Values estimated by a neural network for possibly hypothetical materials (not first-principles results):

Calculations on Ra2Si2Ga2Cr7Mn2O22 [No. 164] (T = 300 K) with ML-r2SCAN+U yield a median free path of the heat carriers of 47 nm.

With ML-r²SCAN, we obtain for Y3IrCu3 [No. 44] an elastic stiffness C11 of 112 GPa.

Calculations on La2IrGe2 [No. 12] with ML-r²SCAN yield a solar energy absorption of an opaque layer of 50.6 %.

Calculations on PtZnIn [No. 187] with ML-r²SCAN yield a 700–1350 nm absorption cross section per volume of a sphere in water in the small-particle limit of 3.77 μm²/μm³.